According to ML-r²SCAN, Hf and Pb on each other's sites in PbHf2O5 in Cmmm (charge: 0) has a formation energy of a close antisite pair of 2.3 eV.
According to ML-r²SCAN, NiTeSe2 in #1 has a shear modulus G of 14 GPa.